Q: What does ML-DFT (r2SCAN) give for the (101) surface of Co6Pt16As7 (Pbcn)?
A: The surface energy is 1.17 J/m2.

Q: What does ML-DFT (r2SCAN) give for RuBe2H6 (R-3, #148)?
A: The electronic permittivity is 4.08.

Task: estimate the ML-DFT (r2SCAN) result for a-(SiO2)0.658(Al2O3)0.195(Ta2O5)0.148 (remark: a learned potential made the glass).
Answer: formation energy -2.96 eV/atom

Task: estimate the ML-DFT (r2SCAN) result for K3Cu2Ca2Bi3F20 (Cmm2, #35).
Answer: estimated band gap 1.76 eV

Task: estimate the ML-r²SCAN+rVV10 with HSE06 band edges result for the NdSe(100)/AlInP2(112) [zincblende (110)] interface (remark: this method failed a lab check; 4f levels left out).
Answer: electron barrier 0.99 eV

Q: What does ML-r²SCAN+rVV10 and HSE06 give for Ba2In5As5 (Pnma, #62)?
A: The static dielectric constant is 20.6.

Q: What does ML-r²SCAN+rVV10, quasi-harmonic to first order give for CsYCdTe3 (Cmcm, #63)?
A: The mean linear thermal expansion at 300 K by r2SCAN is 20.1 10⁻⁶/K.

Task: estimate the ML-DFT (r2SCAN) result for InB3 (Imma, #74).
Answer: mean linear thermal expansion at 300 K 7.3 ppm/K